formula & theory & remark & work of separation [J/m²] \\
\hline
P6/mmm YB2(10-11) on Pm-3m BaSnO3(100) & ML-r²SCAN+rVV10 & this method failed a lab check & 3.06 \\